| Formula | Symmetry | System | Method | Result |
|---|---|---|---|---|
| AlCu23Sn8(010) slab | Amm2, orthorhombic | - | ML-RPBE | carbon adsorption energy calculated with the RPBE functional 3.44 eV |
| PdNi2Te2(0001) slab | R3m, rhombohedral | - | ML-DFT-r2SCAN | CO adsorption energy (r2SCAN) -0.62 eV |
| V5Mn6Al | Immm | (121) surface | ML-RPBE | RPBE Ead(CO) -1.84 eV |
| ScIrC2(001) slab | P4/nmm, tetragonal | - | ML-RPBE | RPBE Ead(CO) -0.98 eV |
| CaMnV4O12(10-12) slab | P-31m, trigonal | - | ML-BEEF-vdW, on RPBE's structures | E_ads(H) from BEEF-vdW -0.39 eV |
| AuIrGe3(100) slab | I4mm, tetragonal | - | an ML model of the study of adsorption in HSE06 (starting from r²SCAN+rVV10's structures) | Ead of O using HSE06 0.48 eV |
| Zr2Ga3Al3(111) slab | Pmmm, orthorhombic | - | an ML model of the study of adsorption in HSE06+D4 (starting from r²SCAN+rVV10's structures) | HSE06+D4 adsorption energy of oxygen -1.35 eV |
| Ho2Ni2Pb(010) slab | Cmmm, orthorhombic | - | ML-DFT-r2SCAN | DFT-r2SCAN adsorption energy of atomic chlorine -2.60 eV |
| Ba8HfZr2Bi4O24 | I4/mmm | (104) surface | ML-RPBE | RPBE Ead(H2O) -0.98 eV |
| Zr6CO | R32 | (01-12) surface | ML-RPBE | nitrogen adsorption energy calculated with the RPBE functional -2.84 eV |
| TaNb5C4(11-2) slab | C2/m, monoclinic | - | an ML model of the study of adsorption in HSE06 (starting from r²SCAN's structures) | Ead of H using HSE06 -1.27 eV |
| K2BiWO4(PO4) | Ibca, orthorhombic | (111) surface plane | an ML model of the study of adsorption in HSE06+D4 (starting from r²SCAN's structures) | OH adsorption energy (HSE06+D4) 1.96 eV |